| Crystal | Symmetry | Functional | Ionization potential [eV] |
|---|---|---|---|
| Na<sub>2</sub>Mg<sub>3</sub>In<sub>2</sub>Rh<sub>2</sub>S<sub>10</sub>(11-20) slab | R3m, #160 | ML-r2SCAN+rVV10 | 5.08 |